# Approximate values from a learned model for known or invented materials (not simulated directly)

Compound & Symmetry & Functional & Vibrational free energy F$_{vib}$ at T = 100 K [meV atom⁻¹] \\
\hline
GaMn$_2$Sb & P4/nmm & ML-DFT (r2SCAN) & 20 \\
Sc$_2$LiSbO$_5$ & R32 & ML-DFT (r2SCAN) & 62 \\
FeMnSi & Pnma & ML-DFT (r2SCAN) & 47 \\
Ti$_2$LaRbO$_6$ & Pm-3m & ML-r²SCAN+rVV10 & 56 \\
Ba3PdSb2Sn6 & P-3m1 & ML-r²SCAN+U & 6 \\
Cd$_2$KBr$_5$ & I4/mcm & ML-r²SCAN+rVV10 & 6 \\
CsYZnTe3 & Cmcm & ML-r²SCAN+rVV10 & 9 \\
CoAsO$_4$ & C222$_1$ & ML-r²SCAN+U & 72 \\
CsBiC$_2$O$_6$ & C2/c & ML-DFT (r2SCAN) & 88 \\
La2Be2GeO7 & P-421m & ML-DFT (r2SCAN) & 77 \\
Rh$_7$Ti$_6$Ge$_{16}$ & Fm-3m & ML-DFT (r2SCAN) & 27 \\
FeAgF$_3$ & Cmcm & ML-r²SCAN+U & 35 \\
W31N48 & C2 & ML-DFT (r2SCAN) & 76 \\
VNiAgO$_4$ & Pnma & ML-DFT (r2SCAN) & 61 \\
Co$_2$SiN$_3$ & I4/mmm & ML-DFT (r2SCAN) & 80 \\
Sr$_3$Ta$_4$ & I-43d & ML-DFT (r2SCAN) & 11 \\
AgCaP & Pnma & ML-DFT (r2SCAN) & 26 \\
Sr$_2$ZnSi$_3$O$_9$ & P-1 & ML-DFT (r2SCAN) & 81 \\
Sn$_2$Cd$_2$BaO$_7$ & I4/mmm & ML-DFT (r2SCAN) & 51 \\
BaCaS$_2$O$_8$ & R-3 & ML-DFT (r2SCAN) & 85 \\
Mn$_2$Y$_2$O$_5$ & P-4m2 & ML-r²SCAN+U & 53 \\
GaRbO$_2$ & C2/c & ML-r²SCAN+rVV10 & 51 \\
GaYSr$_2$O$_5$ & Cmc2$_1$ & ML-DFT (r2SCAN) & 53 \\
SmCr$_3$B$_4$Te$_{12}$ & R32 & ML-r²SCAN+U & 31 \\
InNiSr & C222 & ML-DFT (r2SCAN) & 14 \\
NiZn$_4$Se$_5$ & Cm & ML-DFT (r2SCAN) & 23 \\
MgCo2(AsO4)2 & P-1 & ML-r²SCAN+U & 72 \\
RuCrBa$_2$O$_7$ & Imma & ML-r²SCAN+U & 57 \\
BaCaTe$_2$Ir$_2$O$_{12}$ & P1 & ML-DFT (r2SCAN) & 66 \\
RbCa(CO3)F & P-62m & ML-DFT (r2SCAN) & 76 \\
ScAs$_3$O$_9$ & R3m & ML-DFT (r2SCAN) & 76 \\
CoNbO4 & Pna21 & ML-r²SCAN+U & 77 \\